Values estimated by a neural network for known or invented materials (not first-principles results)

[ML-r2SCAN with HSE06 band edges] MgB₂ contact on Si (001), with segregated C (remark: this method failed a lab check): Φ_Bn = 0.46 eV